Estimates, from a fitted model

ML-estimated band gap energy [electron-volts]
CaBeZnN2 | 2.8
MnSe1.99Te0.01O6 | 2.7
K3Cs2AsS11 | 2.4
Ca0.2Co0.8O | 1.9
CsIn0.36W1.64O6 | 3.5
CdCu2GeSeTe3 | 0.9
Lu(BiS2)3 | 1.0
Ga0.9989Ni0.0011N | 3.4
FeCu0.25Sr0.75O2 | 1.2
AlAs2Na3 | 1.4
LiEuP0.05As0.95S3 | 1.8
Li2Cd2S3O12 | 5.6
LuNbSb2S7 | 1.2
NdGa3S6 | 2.7
Tl1.9Er0.1PtBr6 (No. 128) | 1.7
Cs0.3Rb0.7I (No. 225) | 5.7
LiCS2 | 2.9
Gd3CrO7 | 1.8
Rb2NaVCl6 | 2.6
CsGdH4 | 3.9
CrMo6FeH38O40 | 3.0
CaLu2Se4 | 2.4
Cs3NbW3O13 | 3.4
Tb3FeO6 | 2.7
In0.06Sc1.94F5 | 3.3
Nd2MnNiS6 | 0.75
Sr2Ba(IO)2 | 4.5
PdSeO | 1.1
Sr2FeS3Br | 1.4
Lu2S0.9Te2.1 | 1.3
CaHgGeSe4 | 2.2
Cs5Ta5S12 (No. 81) | 0.9